compound & symmetry & theory & formation energy [eV/atom] \\
\hline
V$_{6}$Zn$_{5}$Al & C222, #21 & ML-r2SCAN & -0.12 \\